Predictions of a model fitted to DFT for possibly hypothetical materials.

| compound | theory | interface energy [J/m²] |
|---|---|---|
| HfPt3 on Ge(111) | ML-r2SCAN | 0.93 |